Wherever a method is named below, the value is a machine-learned estimate of what it would give, not a calculation or measurement. Some random noise has been added.

The predicted segregation energy (final minus initial energy as the dopant leaves the semiconductor interior for the best interface site) for an interstitial Ag atom at the plane of contact between CaGe and Si (110) (remark: an idealized interface), using ML-r²SCAN, is -2.4 eV.
When an extra Sc atom between lattice sites at the YPt3/Ge (110) interface (remark: an idealized interface) is treated with ML-r²SCAN, the interface segregation energy is about -2.1 eV.
ML-r²SCAN puts the energy of segregation (dopant at the optimal interface site minus dopant in the semiconductor) for a single Ru interstitial at the Ru2Si (Co2Si type)/Ge (110) interface (remark: an idealized interface) at about -2.6 eV.
This section concerns Ti at an interstitial site at an interface site in the TiPt3/Si (110) stack (remark: an idealized interface), whose interfacial dopant segregation energy in ML-r²SCAN is about -2.13 eV.
Density functional theory with ML-r²SCAN puts the segregation energy per atom (most stable interface position minus a position inside the semiconductor) for substitutional Se in the interfacial region of La4Rh3/Si (111) (remark: an idealized interface) at about -2.7 eV.
Within the ML-r²SCAN approximation, the segregation energy per dopant atom for a single B interstitial located at the Si (110)/Yb boundary (remark: an idealized interface) takes the value -3.36 eV.
